Surrogate-model predictions

Formula & Symmetry & Case & Theory & Remark & Result \\
\hline
zinc-blende SiGe & - & As on Ge's site next to B on Ge's site, an ordered alloy & estimated HSE06 & - & binding energy in the neutral charge state 1.34 eV \\
o-HfO2 & Pca21 & Hf_O-Cr_i complex & surrogate HSE06 & - & binding energy with pair and constituents neutral 1.57 eV \\
LiTaO3 & - & interstitial Br in charge state -1, rhombohedral & ML-r2SCAN & - & migration barrier 1.19 eV \\
tetragonal ZrO2 & - & substitutional Ga on the Zr sublattice diffusing with a Zr vacancy, q = -5 & ML-estimated r2SCAN & - & migration enthalpy 2.76 eV \\
zinc-blende ZnS & F-43m & F on S's site next to interstitial vanadium (V, which isn't a vacancy) & ML-hybrid DFT (HSE06) & shallow levels aren't counted & transition level above valence band (0/-1) 3.16 eV \\
zinc-blende ZnSe & - & Sr_Zn–V_Zn pair, q = -2 & surrogate r2SCAN & - & hopping barrier for long-range diffusion 1.91 eV \\
Hf0.5Zr0.5O2 in hafnia's polar orthorhombic form, with Hf and Zr in alternate (001) planes & - & extra F atom between lattice sites next to substitutional Zn on the Zr site & ML-predicted HSE06 & - & energy lowering upon pairing, Zn_Zr(-4) + F_i(-1) → Zn_Zr–F_i(-5) 0.13 eV \\
WS2 & P63/mmc & diffusing Ge interstitials in charge state +2, bulk 2H & surrogate r2SCAN & - & rate-limiting migration barrier 1.3 eV \\
4H-SiC & - & single Ni interstitial as a nearest neighbour of B substituting for Si & ML-HSE06 & - & association energy for B_Si(-1) + Ni_i(+1) → B_Si–Ni_i(0) 1.54 eV \\
zinc-blende GaSb & - & first-neighbour pair formed by the Ag-on-Ga substitution and the V_Ga defect & ML-estimated HSE06 & shallow levels aren't counted & ε(0/-1) above the valence band maximum 0.07 eV \\
rhombohedral LaAlO3 & R-3c & C at an interstitial site and one Nb atom in place of a host La atom on neighbouring sites & ML-HSE06 & shallow levels aren't counted & (0/-1) level measured from the valence band maximum 4.1 eV \\
wurtzite GaN & - & Li on Ga's site next to Y on Ga's site & ML-estimated HSE06 & shallow levels aren't counted & charge transition level (0/-1) below the conduction band minimum 2.5 eV \\
B1 MgO & - & Sc on Mg's site next to Zn on Mg's site & ML-estimated HSE06 & - & neutral binding energy 0.47 eV \\
Y3Al5O12 & - & Ge(i) with charge 0, garnet & ML-predicted HSE06 & - & migration barrier 0.63 eV \\
bulk 2H-MoS2 & - & C_S-Zn_Mo complex & estimated HSE06 & shallow levels aren't counted & -2/-3 charge-state transition energy above the VBM 1.32 eV \\
silicon & - & N substituting for Si next to an extra Fe atom between lattice sites & ML-predicted HSE06 & shallow levels aren't counted & depth of the +1/0 level below the CBM 0.7 eV \\
sapphire (Al2O3) & - & Sn on Al's site next to interstitial F & ML-HSE06 & - & stabilization energy of the pair in Sn_Al(+1) + F_i(-1) → Sn_Al–F_i(0) 0.79 eV \\
In0.5Ga0.5As, with In and Ga in alternate (001) planes (the real alloy is mostly random) & - & F_As-Mg_In complex & ML-estimated HSE06 & - & charge-neutral pair binding energy 1.56 eV \\
zinc-blende BN & - & Cl at a site normally held by N and the V_N defect side by side & surrogate HSE06 & - & binding energy, neutral complex from neutral partners 3.29 eV \\
β-Ga2O3 & - & Ca_Ga substitution paired with sodium replacing a gallium atom & ML-estimated HSE06 & - & binding energy of the -3 complex -0.78 eV \\
diamond & - & N occupying one C site directly beside Mn substituting for C & ML-HSE06 & - & binding energy of the pair in charge state +2 0.97 eV \\
cubic In2O3 & - & Zn on In's site next to interstitial C & ML-HSE06 & - & binding energy in the neutral charge state 3.27 eV \\
rutile GeO2 & P42/mnm & S on the O sublattice as a nearest neighbour of F on the O sublattice & estimated HSE06 & - & energy gain upon F_O(+1) + S_O(+4) → F_O–S_O(+5) -0.78 eV \\
HfSiO4 & I41/amd & Be_Si-Zn_Si pair & ML-predicted HSE06 & - & complex binding energy for total charge 0 1.27 eV \\
zinc-blende CdTe & - & Se_Te-Mn_i pair & estimated HSE06 & - & binding energy in the neutral charge state 0.16 eV \\
diamond-cubic Ge & Fd-3m & complex of phosphorus at a germanium site and tellurium replacing a germanium atom & ML-estimated HSE06 & - & Fermi-level-dependent binding energy at mid-gap -0.41 eV \\
2H-WSe2 & P63/mmc & Sr substituting for W beside Nb replacing a W atom & ML-estimated HSE06 & - & fixed-charge binding energy (q = +1) 0.72 eV \\
α-quartz SiO2 & - & K_i defect paired with interstitial Fe at nearest-neighbour distance & ML-predicted HSE06 & - & binding energy (positive if they attract) (Fe_i(0) + K_i(+1) → Fe_i–K_i(+1)) 0.29 eV \\
ceria (CeO2) & Fm-3m & In on Ce's site next to Si on Ce's site & ML-estimated HSE06 & - & binding energy (positive if they attract) (In_Ce(-1) + Si_Ce(0) → In_Ce–Si_Ce(-1)) 0.38 eV \\
wurtzite AlN & - & Co_i interstitial beside P at an Al site & ML-HSE06 & - & binding energy (positive if they attract) (P_Al(-1) + Co_i(0) → P_Al–Co_i(-1)) 2.54 eV \\
zinc-blende InP & F-43m & Hf replacing an In atom paired with Sn replacing an In atom & ML-HSE06 & - & pair binding energy at total charge +2 -0.29 eV \\
tetragonal SrTiO3 & - & complex of arsenic replacing an oxygen atom and interstitial fluorine & surrogate HSE06 & shallow levels aren't counted & +6/+4 level relative to the VBM 0.82 eV \\